Estimates, from a fitted model

# ML-estimated enthalpy of formation from the elements [eV/atom]; ML-estimated shear modulus [GPa]; ML-estimated mean atomic volume [Å³/atom]; ML-estimated thermal conductivity [W/(cm K)]
Ti3Hf2Si7Co4 -0.79 111 13.74 0.059
TlSbO4 -1.29 62 12.66 0.116
Cs2Se (caesium selenide) -1.32 5.8 44.1 0.0078
Cr1.1979Ga0.0121Te2 -0.38 24.9 24.6 0.0198
P21/c Rb2C6Br4 -0.32 6.2 24.2 0.0150
Sc0.82Ga0.18As -1.21 48.2 20.2 0.071
FeO3Re -1.59 72 10.64 0.054
GaLa -0.66 30.7 27.9 0.062
HBrO3 -0.25 11.4 12.95 0.0147
GeAu -0.01 26.7 18.70 0.377
NaVWO6 -2.27 32.8 13.06 0.0247
CdSeO4 (cadmium selenate) -1.09 27.4 13.36 0.0383
K2ZrI4Br2 -1.53 6.5 38.8 0.0055
CrAs2 (chromium diarsenide) (C2/m, #12) -0.22 83 16.00 0.067
CuPO5Cl3 (P-1, #2) -1.03 8.6 17.90 0.0248
Pnma Ho2Se3 -2.10 32.8 25.0 0.0141